Estimates, from a fitted model

# ML-estimated elastic constant c12 [GPa]; ML-estimated highest optical phonon frequency [cm⁻¹]
Be$_{2}$Ge is 43.7, 510
Cu1.8Bi0.2O is 78, 600
BaP$_{0.64}$Fe$_{0.36}$Al (P$\bar{6}$2m, No. 189) is 27.1, 380
Ag0.94Au0.06 is 92, 170
CaCd is 28.1, 140
AlP$_{5}$Re$_{3}$ is 118, 540
CMg$_{3}$O$_{5}$ (I4/mcm, No. 140) is 73, 1600
Fe$_{0.65}$Mn$_{0.35}$ is 97, 310
K$_{4}$O$_{12}$SrTe$_{3}$ is 49.5, 790
Pt$_{2}$Rh$_{2}$S$_{3}$Se$_{4}$ is 62, 340
CeNi₈MnGe₄ (cerium nickel manganese germanide) is 105, 330
GaTl is 36.0, 130
K2SBr6 is 12.9, 320
P63/mmc F2 is 3.57, 1100
LuO$_{4}$Sb is 81, 780
NbPdRe is 213, 240
Zr$_{0.92}$Hf$_{0.08}$SiO$_{4}$ is 73, 1000
Mn0.882Zn0.098Co0.01Ca0.01CO3 is 98, 1500
KHoZr3F16 is 25.5, 670
O$_{3}$SiTe is 21.2, 980
Pm0.3Tl0.7 is 44.1, 130
Br$_{2}$Nb$_{5}$Si is 83, 400
caesium magnesium fluoride is 26.9, 460
Al$_{2}$Eu$_{3}$Ge$_{3}$O$_{12}$ is 85, 830